Learned estimates of DFT results (not first-principles results).

According to ML-r2SCAN+rVV10 with HSE06 band edges, SrMg₂Bi₂(0001)/CaAgP(10-10) has a valence-band edge of the film above that of the substrate of -0.2 eV.
According to ML-r2SCAN+rVV10 with HSE06 band edges, Fm-3m LaP(100) on Fm-3m BaS(100) has a valence-band edge of the film above that of the substrate of 1.8 eV.
At the ML-r2SCAN+rVV10 with HSE06 band edges level, Ibam SiSe2(100) on I41/amd YVO4(110) shows a valence-band edge of the film above that of the substrate of 2.4 eV.
According to ML-r2SCAN+rVV10 with HSE06 band edges, BeO(0001)A/Si(111) has a valence-band edge of the film above that of the substrate of -4.7 eV.